Approximate values from a learned model for real and hypothetical materials (not calculations).

Compound & Symmetry & Case & Functional & Solution energy referenced to the solute's elemental chemical potential [eV] \\
\hline
molybdenum (Mo) & - & C as a dilute alloying solute & ML-r²SCAN & 1.94 \\
Cu & Im-3m & dilute Mg solute & ML-r²SCAN & 0.07 \\
Bi & C2/m & dilute Pt solute & ML-r2SCAN+rVV10 & 0.30 \\
aluminum (Al) & Im-3m & Nb as a dilute alloying solute & ML-r²SCAN & -0.98 \\
Rh & Fm-3m & dilute Al solute & ML-r²SCAN & -2.01 \\
platinum (Pt) & - & Te as a dilute alloying solute & ML-r²SCAN & 0.65 \\
fcc zinc & - & Ir as a dilute alloying solute & ML-r²SCAN & -0.64 \\
tin (Sn) & I4$_{1}$/amd & Cu as a dilute alloying solute & ML-r²SCAN & 0.75 \\
iridium (Ir) & Fm-3m & Ca as a dilute alloying solute & ML-r²SCAN & 0.84 \\
niobium metal (Nb) & - & Ir as a dilute alloying solute & ML-r²SCAN & -1.84 \\
titanium (Ti) & P6$_{3}$/mmc & Ru as a dilute alloying solute & ML-r²SCAN & -0.23 \\
Ca & Fm-3m & dilute Mn solute & ML-r²SCAN & 0.74 \\